# Machine-learning estimates for possibly hypothetical materials (not first-principles results)

[ML-r2SCAN+rVV10] tetragonal MnGa (001) on top of cubic CaS (100) (remark: this method failed a lab check): ideal work of separation = 0.99 J/m²
[ML-r2SCAN+rVV10] orthorhombic Si₂N₂O (010) on top of tetragonal CaO₂ (001) (remark: this method failed a lab check): ideal work of separation = 1.47 J/m²
[ML-r2SCAN meta-GGA] Li-doped Cu at 750 K: ΔG_seg at grain boundaries = -0.23 eV
[ML-r2SCAN meta-GGA] SrInN [P63mc], neutral N vacancy, N-rich: E_f = 1.88 eV
[ML-r2SCAN meta-GGA] AlP (001)–ZrRu interface: specific interfacial energy = 0.84 J/m²
[ML-r2SCAN meta-GGA] Sc2SnN [R-3m]: bulk elastic modulus = 116 GPa
[ML-r2SCAN+D3] amorphous Ga–As–Se (4 at.% Ga, 38 at.% As and 58 at.% Se) (remark: a learned potential made the glass): formation energy E_f = -0.08 eV atom⁻¹
[ML-r2SCAN meta-GGA] In₃Ga₁₃ [Pmm2], neutral In vacancy (VIn), In-rich limit: E_f = 0.09 eV
[ML-r2SCAN meta-GGA] Sc₈GaC₄ [I4/m], (231)-oriented surface: work function φ = 3.21 eV
[an ML model of a dielectric-dependent hybrid with spin–orbit coupling] SrTiO₃/Pb₀.₅Ba₀.₅TiO₃ heterostructure on KTa₀.₅Nb₀.₅O₃(001) (remark: this method failed a lab check): conduction band lineup (Ba₀.₅Pb₀.₅TiO₃ measured from SrTiO₃) = -0.19 eV
[ML-r2SCAN+rVV10 with HSE06 band edges] cubic InP (100)/hexagonal Sc₂O₂S (0001) heterostructure: valence band lineup (InP measured from Sc₂O₂S) = 1.29 eV
[ML-r2SCAN meta-GGA] Y₃Tc deposited on ZrO₂ (remark: a learned potential made the glass): W_sep (unrelaxed) = 4.12 J/m²
[ML-r2SCAN meta-GGA] ZrTi₄Co₂Cu₄B₈ [I4̄m2]: bulk resistivity at room temperature = 37.1 micro-ohm cm
[ML-r2SCAN meta-GGA] Ti₃ZnFe₅As₆ [Cccm]: predicted electronic band gap = 0.00 eV
[ML-r2SCAN+rVV10] Sb (0001)–Zr-terminated orthorhombic perovskite-structured SrZrO₃ (010) interface (remark: this method failed a lab check): ideal work of separation = 0.41 J/m²
[ML-r2SCAN meta-GGA] YPdIn [Pnma], neutral Pd vacancy, Pd-rich: E_f = 2.05 eV
[ML-r2SCAN+rVV10 with HSE06 band edges] tetragonal AgGaS₂ (101)/monoclinic LaNbO₄ (110) heterostructure, coincidence cell 2: valence band lineup (AgGaS₂ measured from LaNbO₄) = 1.46 eV
[ML-DD-RSH-CAM] CaCuSF [P4/nmm], Mn on Ca's site (remark: further charges may be stable): acceptor ionization energy (0/−) = 3.11 eV
[an ML model of a learned potential] amorphous SiAlTiOx (Si:Al:Ti = 91:5:4): ρ = 2.17 g/cm³
[ML-r2SCAN meta-GGA] YGa deposited on Al₂O₃, interfacial oxygen 4.5 nm⁻² (remark: a learned potential made the glass; this method failed a lab check): eWF = 3.48 eV
[ML-r2SCAN meta-GGA] W [Pm-3n], dilute Pd solute: heat of solution with respect to the pure elemental solute = 0.66 eV
[ML-r2SCAN, quasi-harmonic to first order] Ga₁₂O₁₅N₂ [R32]: r²SCAN orientation-averaged coefficient of linear thermal expansion at 300 K = 6.0 10⁻⁶/K
[ML-r2SCAN meta-GGA] Ca₂MgSi₂O₇ [P2₁/c]: ε(0) = 10.0
[ML-r2SCAN meta-GGA] LiSiC₂ [P4̄n2]: modulus of rigidity = 76 GPa